{"formula": "Ti8Mn3GaC4", "sg": "Pmm2, #25", "xc": "ML-r²SCAN", "max. phononic bandgap width [1/cm]": 94}
{"formula": "Zn5In6Fe5Sn6Ge2", "sg": "Cm, #8", "xc": "ML-r²SCAN", "reflectance at 633 nm [%]": 63.0}
{"formula": "erbium tantalate", "sg": "Pm, #6", "xc": "ML-r²SCAN", "remark": "4f levels left out", "predicted E_g^SOC [eV]": 4.07}
{"formula": "La6C2O2N", "sg": "C2/m, #12", "xc": "ML-r²SCAN", "Debye characteristic temperature [K]": 328}
{"formula": "fluorite-type PtIn2(111) covered by hexagonal Ta2AlC(0001)", "xc": "ML-r2SCAN+rVV10", "shortest nearest-neighbor distance across the interface [angstrom]": 2.71}
{"formula": "RbNaCd2P2", "sg": "Cc", "xc": "ML-r2SCAN+rVV10", "phonon free energy at 298 K [meV per atom]": -40}
{"formula": "RbAgOsBr6", "sg": "C2, #5", "xc": "ML-r2SCAN+rVV10", "gap to the next-higher conduction band in the same spin channel [eV]": 0.02}
{"formula": "Ti2FeRh9", "sg": "P4/mmm", "xc": "ML-r²SCAN", "lowest of the three principal unscreened plasma energies [eV]": 4.47}